# Neural-network predictions for real and hypothetical materials (not simulated directly)

When a palladium dopant on a lanthanum site in La2GaN3 (C2/c, No. 15) is calculated with ML-r2SCAN with HSE06 band edges (remark: further charges may be stable), the (+1/0) level relative to the valence band maximum is 0.7 eV.

When a selenium-site vacancy in Be3Zn3Se4S2 (I4/mcm, No. 140) is calculated with ML-r2SCAN with HSE06 band edges (remark: further charges may be stable), the (0/−1) level relative to the valence band maximum is 2.7 eV.